Estimates for ideal, clean interfaces

We ran surrogate r2SCAN+rVV10 on TiAl(101) bonded to MoO2(100) (tugarinovite type) (remark: this method has passed no lab check, and failed one on pairs that react) and found that its work of separation (WoS) is 2.8 J/m^2.